Machine-learning estimates:

crystal; space group; method; absorption of a small sphere in water (700 to 1350 nm) [μm²/μm³]
orthorhombic YTiAl; #63; ML-r2SCAN meta-GGA; 4.9
orthorhombic Nb3In9Sb2Rh3; #74; ML-r2SCAN meta-GGA; 4.2